Approximate values: calculated results with some random noise added.

The approximate r2SCAN (Ansatz, on a learned potential's structure, mesh ang: 24) prediction for the per-defect segregation energy of a Σ = 19 (331) grain boundary in Ir with O inserted into cavity 1 is -1.8 eV.
The approximate r2SCAN+rVV10 with HSE06 band edges prediction for the ΔEc (SnS2 relative to CdI2) of SnS2/CdI2 bilayer is about -1.7 eV.
In approximate DFT-r2SCAN, the unrelaxed work of separation associated with a-ZrO2 with a crystalline Ir metal gate (remark: a learned potential made the glass) is about 1.7 J m⁻².
For an Y–N defect pair (Y_Zr–N_O) in ordered Hf0.5Zr0.5O2 (Pc, alloy with ordered site occupancy) (remark: the host may rearrange around N_O–Y_Zr(+6); N_O–Y_Zr(+6) may not be converged), the metastable (6+/5+) charge transition level below the CBM expected from approximate DFT-HSE06 is 3.62 eV.
For reference, the approximate DFT-r2SCAN upper-bound migration barrier for 3D percolation for P migration by the interstitial mechanism in WSe2 (P63/mmc, bulk 2H, charge 0, unpaired electrons: 1) is 2.7 eV.
We report the approximate DFT-r2SCAN (1+/1-) charge transition level above the VBM for As on Si's site next to interstitial O in 4H-SiC (P63mc) as 1.59 eV.
The approximate DFT-r2SCAN (1+/0) charge transition level above the VBM for a F–B defect pair (F_i–B_C) in 4H-CSi (P63mc) is about 0.6 eV.
Approximate DFT-HSE06 | a vacancy of Ge next to interstitial O in zinc-blende SiGe (F-43m, an ordered alloy) (remark: v_Ge–O_i can rearrange into a lower defect; v_Ge(0) can rearrange into a lower defect) | binding energy of the complex (isolated defects minus complex) for neutral pair from neutral constituents | 3.20 eV
Approximate PBE0 predicts the binding energy of the complex (isolated defects minus complex) for P_Ge¹⁻ + P_Ge¹⁺ → (P_Ge–P_Ge)⁰ for a P–P defect pair (P_Ge–P_Ge) in α-quartz GeO2 (P3121) (remark: the host may rearrange around P_Ge–P_Ge(0); the host may rearrange around P_Ge(-1)) to be about 0.73 eV.
